Estimates from a network trained on simulations for real and hypothetical materials:

Within ML-r2SCAN+rVV10 with HSE06 band edges, monolayer GeSe on Ni(100) (remark: this method failed a lab check) is found to have an electron injection barrier of 0.80 eV.
Within ML-r2SCAN+rVV10 with HSE06 band edges, the TiS2/monolayer BiOCl contact (remark: this method failed a lab check) is found to have an electron injection barrier of 1.27 eV.
Within ML-r2SCAN+rVV10 with HSE06 band edges, the In(101)/monolayer α-In2Se3 (tetrahedral In down) contact (remark: this method failed a lab check) is found to have an electron injection barrier of 0.15 eV.
Within ML-r2SCAN+rVV10 with HSE06 band edges, the NiSi2(111)/monolayer GaTe contact (remark: this method failed a lab check) is found to have an electron injection barrier of 0.91 eV.
the Nb(100)/monolayer BiOCl contact was studied in ML-r2SCAN+rVV10 with HSE06 band edges (remark: this method failed a lab check), where its electron injection barrier equals -0.59 eV.
the Pt(111)/monolayer BiOCl contact was studied in ML-r2SCAN+rVV10 with HSE06 band edges (remark: this method failed a lab check), where its electron injection barrier equals 0.49 eV.
Within ML-r2SCAN+rVV10 with HSE06 band edges, monolayer ZrS2 on ZrSiS (remark: this method failed a lab check) is found to have an electron injection barrier of 0.28 eV.
Within ML-r2SCAN+rVV10 with HSE06 band edges, monolayer GeSe on Ag(111) (remark: this method failed a lab check) is found to have an electron injection barrier of 0.84 eV.
Within ML-r2SCAN+rVV10 with HSE06 band edges, the IrTe2/monolayer h-BN contact (remark: this method failed a lab check) is found to have an electron injection barrier of 3.79 eV.
Within ML-r2SCAN+rVV10 with HSE06 band edges, the Fe(110)/monolayer PtS2 contact (remark: this method failed a lab check) is found to have an electron injection barrier of 1.30 eV.
Within ML-r2SCAN+rVV10 with HSE06 band edges, the NiAl(110)/monolayer SnO contact (remark: this method failed a lab check) is found to have an electron injection barrier of 1.41 eV.
the Mg(10-10)/monolayer MoSSe (S side down) contact was studied in ML-r2SCAN+rVV10 with HSE06 band edges (remark: this method failed a lab check), where its electron injection barrier equals 0.27 eV.